Learned estimates of DFT results (not simulated directly).

We ran an ML model of a dielectric-dependent hybrid+SOC on a β-AlGa0.75In0.25O3/β-AlGaO3 heterostructure, coherently strained to (−201)-oriented β-Al0.5In0.5GaO3 (remark: this method failed a lab check) and found that its valence band offset ΔEv (positive if lower in β-AlGaO3) is 0.07 eV.

When a Ca0.5Sr0.5HfO3/LaIn0.5Sc0.5O3 heterostructure, coherently strained to (001)-oriented KNbO3 is calculated with an ML model of a dielectric-dependent hybrid+SOC (remark: this method failed a lab check), the valence band offset ΔEv (positive if lower in LaSc0.5In0.5O3) is -0.55 eV.

We ran an ML model of a dielectric-dependent hybrid+SOC on a KNb0.5Ta0.5O3/Pb0.5Ba0.5TiO3 heterostructure, coherently strained to (001)-oriented SrZr0.75Sn0.25O3 (remark: this method failed a lab check) and found that its valence band offset ΔEv (positive if lower in Ba0.5Pb0.5TiO3) is -0.51 eV.

When a PbZrO3/LaInO3 heterostructure, coherently strained to (001)-oriented PbSnO3 is calculated with an ML model of a dielectric-dependent hybrid+SOC (remark: this method failed a lab check), the valence band offset ΔEv (positive if lower in LaInO3) is 0.71 eV.

We ran an ML model of a dielectric-dependent hybrid+SOC on an Ag0.5K0.5NbO3/LaGaO3 heterostructure, coherently strained to (001)-oriented SrTiO3 (remark: this method failed a lab check) and found that its valence band offset ΔEv (positive if lower in LaGaO3) is 0.63 eV.

When a KSb0.75Ta0.25O3/Pb0.5Ba0.5TiO3 heterostructure, coherently strained to (001)-oriented KTa0.5Nb0.5O3 is calculated with an ML model of a dielectric-dependent hybrid+SOC (remark: this method failed a lab check), the valence band offset ΔEv (positive if lower in Ba0.5Pb0.5TiO3) is -1.38 eV.

When PbZr0.5Ge0.5O3/Sr0.5Pb0.5Hf0.5Ti0.5O3 on NdGaO3(001) is calculated with an ML model of a dielectric-dependent hybrid+SOC (remark: this method failed a lab check), the valence band offset ΔEv (positive if lower in Sr0.5Pb0.5Hf0.5Ti0.5O3) is -0.20 eV.

We ran an ML model of a dielectric-dependent hybrid+SOC on a LaY0.25Al0.75O3/SrSn0.5Zr0.5O3 heterostructure, coherently strained to (001)-oriented Ba0.5Pb0.5TiO3 (remark: this method failed a lab check) and found that its valence band offset ΔEv (positive if lower in SrZr0.5Sn0.5O3) is 0.71 eV.

When β-InGaO3/β-Sc1.25In0.5Ga0.25O3 on β-Al0.5Ga1.5O3(001) is calculated with an ML model of a dielectric-dependent hybrid+SOC (remark: this method failed a lab check), the valence band offset ΔEv (positive if lower in β-Sc1.25In0.5Ga0.25O3) is 0.25 eV.

We ran an ML model of a dielectric-dependent hybrid+SOC on a Sr0.5Ba0.5ZrO3/PbHfO3 heterostructure, coherently strained to (001)-oriented BaSnO3 (remark: this method failed a lab check) and found that its valence band offset ΔEv (positive if lower in PbHfO3) is -1.14 eV.

We ran an ML model of a dielectric-dependent hybrid+SOC on an AgNbO3/LaScO3 heterostructure, coherently strained to (001)-oriented KTaO3 (remark: this method failed a lab check) and found that its valence band offset ΔEv (positive if lower in LaScO3) is 0.81 eV.

We ran an ML model of a dielectric-dependent hybrid+SOC on a KNb0.5Ta0.5O3/Bi0.5Y0.5ScO3 heterostructure, coherently strained to (001)-oriented Ba0.5Pb0.5TiO3 (remark: this method failed a lab check) and found that its valence band offset ΔEv (positive if lower in Y0.5Bi0.5ScO3) is -0.95 eV.

When a Bi0.5Y0.5LuO3/SrZrO3 heterostructure, coherently strained to (001)-oriented PbSnO3 is calculated with an ML model of a dielectric-dependent hybrid+SOC (remark: this method failed a lab check), the valence band offset ΔEv (positive if lower in SrZrO3) is 1.47 eV.

When a La0.5Y0.5Al0.25Sc0.75O3/Bi0.5La0.5GaO3 heterostructure, coherently strained to (001)-oriented GdScO3 is calculated with an ML model of a dielectric-dependent hybrid+SOC (remark: this method failed a lab check), the valence band offset ΔEv (positive if lower in La0.5Bi0.5GaO3) is -0.65 eV.

We ran an ML model of a dielectric-dependent hybrid+SOC on a Bi0.5Y0.5ScO3/YScO3 heterostructure, coherently strained to (001)-oriented LaScO3 (remark: this method failed a lab check) and found that its valence band offset ΔEv (positive if lower in YScO3) is 0.72 eV.

We ran an ML model of a dielectric-dependent hybrid+SOC on a β-Ga1.5Al0.5O3/β-Al0.25In0.25Ga1.5O3 heterostructure, coherently strained to (−201)-oriented β-Al1.25Ga0.75O3 (remark: this method failed a lab check) and found that its valence band offset ΔEv (positive if lower in β-Al0.25In0.25Ga1.5O3) is -0.21 eV.